Neural-network predictions for materials that may not exist (not simulated directly):

amorphous Sc54Al46 oxynitride with 12% N; an ML model of a learned potential; density ρ 3.49 g/cm³
Ba2Ir4In3 (space group Cmce), (131) face; ML-r²SCAN; work function φ 3.18 eV
Zr4RhZn3 (space group P4/mmm); ML-r²SCAN; ħω_p 2.74 eV
BiAlO3/LaxBi1−xLuO3 (x = 0.5) heterojunction on a (001) AgTaO3 substrate; an ML model of a dielectric-dependent hybrid with spin–orbit coupling (remark: this method failed a lab check); band offset CBM(second layer) − CBM(first layer) 1.53 eV
amorphous Zr31La24B23Ta22 oxide; ML-r²SCAN (remark: a learned potential made the glass); static dielectric constant 18.6
amorphous YHfZrOx (Y:Hf:Zr = 60:22:18); ML-r²SCAN (remark: a learned potential made the glass); static dielectric constant 20.0
I4/mmm KrF2(112) on Cc Cu2SiS3(010); ML-r2SCAN+rVV10 (remark: this method failed a lab check); interfacial work of separation 2.15 J/m^2
BeCl2 (space group Ibam), Al on Be's site, in the growth that favours it most; ML-r2SCAN+rVV10 with HSE06 band edges (remark: further charges may be stable); formation energy (E_F = E_g/2) 1.34 eV